Predictions of a model fitted to DFT (not calculations)

compound	space group	theory	remark	result
InxGa1−xAs (x = 0.4375)/InxAl1−xAs (x = 0.6875) interface, pseudomorphic on GaAs(001)	-	ML-HSE06+SOC	this method failed a lab check	hole barrier from the first layer into the second 0.08 eV
BaCu2O(VO4)	P212121	ML-HSE06	-	predicted band gap 2.70 eV